Estimates for ideal, clean interfaces

According to estimated r²SCAN+rVV10, P-3m1 Mg3Sb2(10-11) on P-3m1 CaMg2As2(10-11) has a work of separation W<sub>sep</sub> of 1.3 J/m2.
At the estimated r²SCAN+rVV10 level, Os (0001) on OsB<sub>2</sub> (210) (remark: this method has passed no lab check, and failed one on pairs that react) shows a work of separation W<sub>sep</sub> of 4.2 J/m2.
At the estimated r²SCAN+rVV10 level, P42/mnm TaO2(100) on Fm-3m Co2MnSn(100) shows a work of separation W<sub>sep</sub> of 2.1 J/m2.
According to estimated r²SCAN+rVV10, hexagonal Hf (0001) deposited on tetragonal InGaSb<sub>2</sub> (100) [zincblende (110)] (remark: this method failed a lab check: work of separation) has a work of separation W<sub>sep</sub> of 2.3 J/m2.
According to estimated r²SCAN+rVV10, cubic SrTiO<sub>3</sub> (110) deposited on tetragonal AlGaAs<sub>2</sub> (001) [zincblende (100)] has a work of separation W<sub>sep</sub> of 0.8 J/m2.
According to estimated r²SCAN+rVV10, tetragonal Zr<sub>2</sub>Ni (211) deposited on body-centered cubic Nb (100) has a work of separation W<sub>sep</sub> of 3.8 J/m2.
According to estimated r²SCAN+rVV10, R-3m Bi(01-12) on Cmc21 BaMgF4(010) (remark: this method failed a lab check: work of separation) has a work of separation W<sub>sep</sub> of 0.2 J/m2.
At the estimated r²SCAN+rVV10 level, WC-type ZrTe (10-11) deposited on PuBr3-type DyCl<sub>3</sub> (021) (remark: this method failed a lab check: work of separation) shows a work of separation W<sub>sep</sub> of 1 J/m2.
According to estimated r²SCAN+rVV10, cubic LuPd (100) deposited on orthorhombic YSi (111) has a work of separation W<sub>sep</sub> of 2.5 J/m2.
According to estimated r²SCAN+rVV10, L12 NbRh<sub>3</sub> (100) deposited on TiSi<sub>2</sub> (111) (Fddd) has a work of separation W<sub>sep</sub> of 4.7 J/m2.
At the estimated r²SCAN+rVV10 level, corundum-type Cr<sub>2</sub>O<sub>3</sub> (01-12) deposited on orthorhombic FeP<sub>2</sub> (010) shows a work of separation W<sub>sep</sub> of 1.7 J/m2.
At the estimated r²SCAN+rVV10 level, cubic LaS (100) deposited on cubic ZrB<sub>12</sub> (100) shows a work of separation W<sub>sep</sub> of 2.1 J/m2.
According to estimated r²SCAN+rVV10, tetragonal Sn (110) deposited on tetragonal BaTe<sub>3</sub> (001) (remark: this method failed a lab check: work of separation) has a work of separation W<sub>sep</sub> of 0.5 J/m2.
At the estimated r²SCAN+rVV10 level, Pbam Ca2SnO4(010) on P-4m2 InGaP2(100) [zincblende (110)] shows a work of separation W<sub>sep</sub> of 1.7 J/m2.
According to estimated r²SCAN+rVV10, cubic CoSi<sub>2</sub> (110) deposited on MAX-phase Ti<sub>2</sub>GaN (10-10) has a work of separation W<sub>sep</sub> of 2.2 J/m2.
At the estimated r²SCAN+rVV10 level, B1 HoS (100) deposited on B2 TlCl (100) (remark: this method failed a lab check: work of separation) shows a work of separation W<sub>sep</sub> of 0.5 J/m2.
At the estimated r²SCAN+rVV10 level, P-62m Pd2Si(0001) on Fm-3m LaBi(100) shows a work of separation W<sub>sep</sub> of 1.7 J/m2.
At the estimated r²SCAN+rVV10 level, Mo (110) on CeO<sub>2</sub> (111) (remark: this method failed a lab check: a work of adhesion's change between two substrates) shows a work of separation W<sub>sep</sub> of 2.6 J/m2.
At the estimated r²SCAN+rVV10 level, monoclinic CuAl (11-2) deposited on hexagonal ScB<sub>2</sub> (10-11) shows a work of separation W<sub>sep</sub> of 3.1 J/m2.
At the estimated r²SCAN+rVV10 level, I4/mmm NbPd3(101) on Fm-3m DyH2(111) shows a work of separation W<sub>sep</sub> of 2.8 J/m2.
According to estimated r²SCAN+rVV10, tetragonal FePd (101) deposited on monoclinic Gd<sub>3</sub>BiO<sub>3</sub> (100) (remark: this method failed a lab check: work of separation) has a work of separation W<sub>sep</sub> of 2.1 J/m2.
At the estimated r²SCAN+rVV10 level, monoclinic Ir<sub>4</sub>Si<sub>5</sub> (100) deposited on orthorhombic Ir<sub>2</sub>Si (001) shows a work of separation W<sub>sep</sub> of 3.5 J/m2.
At the estimated r²SCAN+rVV10 level, Y (0001) on NaTaO<sub>3</sub> (001) (remark: this method failed a lab check: a work of adhesion's change between two substrates) shows a work of separation W<sub>sep</sub> of 1.9 J/m2.
At the estimated r²SCAN+rVV10 level, cubic MgSe<sub>2</sub> (110) deposited on cubic CdF<sub>2</sub> (110) shows a work of separation W<sub>sep</sub> of 1.3 J/m2.